Estimated by a model fitted to DFT

formula & symmetry & case & functional & remark & result \\
\hline
α-quartz silica & P3$_2$21 & carbon–beryllium complex ($\mathrm{C_{O}}$–$\mathrm{Be_{i}}$) & ML-estimated HSE & - & E$_{bind}$ for neutral pair from neutral constituents (positive if bound) 4.39 eV \\
cuprite copper(I) oxide & - & manganese hopping between interstitial positions, q = +2 & estimated r²SCAN & - & migration barrier 0.44 eV \\
corundum aluminum oxide & - & chromium hopping between interstitial positions, q = +1 & surrogate r²SCAN & - & migration barrier 3.26 eV \\
zinc blende ZnS & F$\bar{4}$3m & chlorine–gallium complex (ClS–GaS) & ML-estimated HSE & shallow levels aren't counted & (+/0) defect level above the top of the valence band 1.23 eV \\
cubic boron nitride (BN) & F$\bar{4}$3m & lanthanum–phosphorus complex (LaB–PN) & estimated HSE & - & E$_{bind}$ for neutral pair from neutral constituents (positive if bound) -0.4 eV \\
diamond cubic Si & Fd-3m & interstitial Fe next to interstitial H & ML-predicted HSE & shallow levels aren't counted & (+/0) defect level above the top of the valence band 0.05 eV \\
beta-Si3N4 & P63/m & interstitial Be next to interstitial Fe & ML-HSE & shallow levels aren't counted & (3+/2+) defect level above the top of the valence band 1.36 eV \\
rutile tin dioxide & - & hydrogen hopping between interstitial positions, q = -1 & ML-predicted HSE & - & migration barrier 0.77 eV \\